Predictions of a model fitted to DFT for real and hypothetical materials (not simulated directly).

ScY₄Si₃ (space group I4/mcm) | ML-DFT-r2SCAN | shear modulus 45.1 GPa
MnH₄P₂O₆ (space group P2₁/c) | ML-DFT-r2SCAN | shear modulus 16.8 GPa
Bi₉Ni₂Ga₆Ta₉S₁₂ (space group Imm2) | ML-r²SCAN+rVV10 | shear modulus 38.7 GPa
Sr₃CdH₄RuF₈ (space group P1̄) | ML-DFT-r2SCAN | shear modulus 28.5 GPa